Surrogate-model predictions

[ML-predicted r2SCAN+rVV10] Ce (111) on a Ga-terminated 211 MAX-type Ti2GaC (0001) substrate (remark: this method has passed no lab check, and failed one on pairs that react): ideal work of separation = 2.83 J/m2
[ML-predicted r2SCAN+rVV10] P63/mmc Na3P (10-10) grown on P3121 Se (10-10): ideal work of separation = 0.98 J/m2
[ML-predicted r2SCAN+rVV10] Fd-3m Bi2Sn2O7 (110) grown on F-43m GaP (110): ideal work of separation = 0.91 J/m2
[ML-predicted r2SCAN+rVV10] I41/a CaWO4 (101) grown on Pbam Pb3O4 (110): ideal work of separation = 0.8 J/m2
[ML-predicted r2SCAN+rVV10] NiAl (110) on a fluorite-type CeO2 (110) substrate (remark: this method failed a lab check: a work of adhesion's change between two substrates): ideal work of separation = 1.54 J/m2
[ML-predicted r2SCAN+rVV10] Cmce P (010) grown on Pnma LaRhO3 (001): ideal work of separation = 1.27 J/m2
[ML-predicted r2SCAN+rVV10] P63mc GaN (11-20) grown on I-42d CuBSe2 (101): ideal work of separation = 0.99 J/m2
[ML-predicted r2SCAN+rVV10] Pm-3m SrTiO3 (100) grown on I-4 ZnAl2Se4 (100): ideal work of separation = 0.4 J/m2
[ML-predicted r2SCAN+rVV10] I4/mcm Mo5Si3 (100) grown on Fm-3m YSb (100): ideal work of separation = 2.37 J/m2
[ML-predicted r2SCAN+rVV10] Pm-3m YMg(100) on P6/mmm ThNi2(10-11): ideal work of separation = 2.63 J/m2
[ML-predicted r2SCAN+rVV10] Fd-3m LaMg2 (100) grown on Fm-3m ErSb (100): ideal work of separation = 1.53 J/m2
[ML-predicted r2SCAN+rVV10] Pm-3m Ni3Si (110) grown on P4132 Ta3Al2C (100): ideal work of separation = 5.11 J/m2
[ML-predicted r2SCAN+rVV10] I4/mcm Ta2Si (112) grown on P63/mmc Mg (10-11): ideal work of separation = 2.35 J/m2
[ML-predicted r2SCAN+rVV10] P6/mmm ThIr5 (10-10) grown on Cmcm ZrSi (010): ideal work of separation = 4.21 J/m2
[ML-predicted r2SCAN+rVV10] Ce(111) on B-ended NbB2(0001) (aluminium diboride structure) (remark: this method has passed no lab check, and failed one on pairs that react): ideal work of separation = 4.97 J/m2
[ML-predicted r2SCAN+rVV10] I4/mcm Fe2B (001) grown on Pnma IrGe (001): ideal work of separation = 3.35 J/m2
[ML-predicted r2SCAN+rVV10] Pm-3m RuAl (100) grown on P2/c MgWO4 (010) (remark: this method failed a lab check: work of separation): ideal work of separation = 1.32 J/m2
[ML-predicted r2SCAN+rVV10] Pm-3n Mo3Ge (100) grown on Aea2 Si2CN4 (100) (remark: this method failed a lab check: work of separation): ideal work of separation = 1.96 J/m2
[ML-predicted r2SCAN+rVV10] R-3m Sb (01-15) grown on P42/mnm MgF2 (100) (remark: this method failed a lab check: work of separation): ideal work of separation = 0.17 J/m2
[ML-predicted r2SCAN+rVV10] Im-3m Nb (110) grown on Pnma Ca3AsN (100) (remark: this method failed a lab check: work of separation): ideal work of separation = 1.48 J/m2
[ML-predicted r2SCAN+rVV10] NiAl (110) on a rock salt-type HfC (110) substrate (remark: this method has passed no lab check, and failed one on pairs that react): ideal work of separation = 3.69 J/m2
[ML-predicted r2SCAN+rVV10] P6/mmm ScB2 (11-20) grown on I4/mmm K2HgO2 (001) (remark: this method failed a lab check: work of separation): ideal work of separation = 2.16 J/m2
[ML-predicted r2SCAN+rVV10] Cmcm ZrSi(010) on Pnma Ni2Si(001): ideal work of separation = 3.24 J/m2
[ML-predicted r2SCAN+rVV10] P-6m2 WN(10-10) on R-3m Sb(0001): ideal work of separation = 0.47 J/m2
[ML-predicted r2SCAN+rVV10] P-4m2 AlInAs2 (112) [zincblende (110)] grown on F-43m InP (110): ideal work of separation = 1.69 J/m2
[ML-predicted r2SCAN+rVV10] Pbcn W2C (010) grown on I41/amd CaCrO4 (110) (remark: this method failed a lab check: work of separation): ideal work of separation = 2.43 J/m2
[ML-predicted r2SCAN+rVV10] Y (0001) on a ZrO2 (110) (polar orthorhombic hafnia type) substrate (remark: this method failed a lab check: a work of adhesion's change between two substrates): ideal work of separation = 2.36 J/m2
[ML-predicted r2SCAN+rVV10] C2/m Al2O3 (100) grown on Pnma SrSnO3 (010): ideal work of separation = 2.19 J/m2
[ML-predicted r2SCAN+rVV10] Cmcm YGe (010) grown on Pnnm Pd2B (010): ideal work of separation = 2.6 J/m2
[ML-predicted r2SCAN+rVV10] I4/mcm V5Si3 (100) grown on I4/mmm Na4OI2 (001) (remark: this method failed a lab check: work of separation): ideal work of separation = 0.88 J/m2
[ML-predicted r2SCAN+rVV10] P42/mnm IrO2 (110) grown on Pm-3m ScPt (110): ideal work of separation = 4.12 J/m2
[ML-predicted r2SCAN+rVV10] Pnma MoGe2(101) on Pnma NiGe(001): ideal work of separation = 3.2 J/m2